UTeBr (space group P-3) | ML-HSE06 hybrid DFT | estimated band gap 1.0 eV
RbCsC2O4 (space group No. 62) | ML-HSE06 hybrid DFT | estimated band gap 5.3 eV
Ir6Th2Y5 (space group No. 139) | ML-HSE06 hybrid DFT | estimated band gap 0.0 eV
Ca6U2Pb3WO18 (space group I4) | ML-HSE06 hybrid DFT | estimated band gap 3.0 eV
SnTi15Ca8O40 (space group No. 8) | ML-HSE06 hybrid DFT | estimated band gap 4.6 eV
UCa2Tl3S6 (space group No. 12) | ML-HSE06 hybrid DFT | estimated band gap 2.3 eV
RbCr3S2O14H6 (space group No. 166) | ML-HSE06 hybrid DFT | estimated band gap 4.6 eV
Ag6Ga3Al3Se4S8 (space group No. 2) | ML-HSE06 hybrid DFT | estimated band gap 2.3 eV
MgCa2TeO6 (space group No. 87) | ML-PBE0 | estimated band gap 5.9 eV
K3Bi2GaSe6 (space group C2/m) | ML-HSE06 hybrid DFT | estimated band gap 1.9 eV
Hg4F9 (space group No. 139) | ML-HSE06 hybrid DFT | estimated band gap 0.0 eV
Sn7Ti4Zr7TlRb4O42 (space group No. 1) | ML-HSE06 hybrid DFT | estimated band gap 1.7 eV
C6H14N8CaO2 (space group No. 14) | ML-HSE06 hybrid DFT | estimated band gap 6.3 eV
In2Mn2Y2Te3S3 (space group No. 63) | ML-HSE06 hybrid DFT | estimated band gap 1.5 eV
Al7YAg16B8O32 (space group No. 82) | ML-HSE06 hybrid DFT | estimated band gap 2.1 eV
TiZrTe4 (space group No. 12) | ML-HSE06 hybrid DFT | estimated band gap 0.0 eV
Ti2La3O7Cl3 (space group No. 4) | ML-HSE06 hybrid DFT | estimated band gap 4.4 eV
Os3Cs2O5Cl7 (space group No. 15) | ML-HSE06 hybrid DFT | estimated band gap 0.3 eV
Cr7SrRb3KCl24 (space group No. 74) | ML-HSE06 hybrid DFT | estimated band gap 0.0 eV
InAgRhZr (space group No. 216) | ML-HSE06 hybrid DFT | estimated band gap 0.0 eV
H6C9ClO3F2 (space group No. 14) | ML-HSE06 hybrid DFT | estimated band gap 3.4 eV
Ti3CrO8 (space group No. 47) | ML-HSE06 hybrid DFT | estimated band gap 1.5 eV
Sr2CuN2 (space group I4/mmm) | ML-HSE06 hybrid DFT | estimated band gap 0.0 eV
RbEuS2O8 (space group No. 15) | ML-HSE06 hybrid DFT | estimated band gap 2.8 eV
H12C17NO3F (space group No. 4) | ML-HSE06 hybrid DFT | estimated band gap 3.6 eV
MnCs2H9 (space group No. 189) | ML-HSE06 hybrid DFT | estimated band gap 5.3 eV
Li10H22CoN4O16P4 (space group No. 2) | ML-HSE06 hybrid DFT | estimated band gap 5.1 eV
Be3Ca4Sr2Cl6O6 (space group No. 160) | ML-HSE06 hybrid DFT | estimated band gap 5.9 eV
LaCoNiP2 (space group I-4m2) | ML-HSE06 hybrid DFT | estimated band gap 0.0 eV
BiGa4Mg2SbO12 (space group No. 1) | ML-HSE06 hybrid DFT | estimated band gap 4.0 eV
SrScSnBiS6 (space group C2) | ML-DD-r2SCANH with spin-orbit coupling | estimated band gap 2.1 eV
Y4GeN2O (space group P-6m2) | ML-HSE06 hybrid DFT | estimated band gap 0.0 eV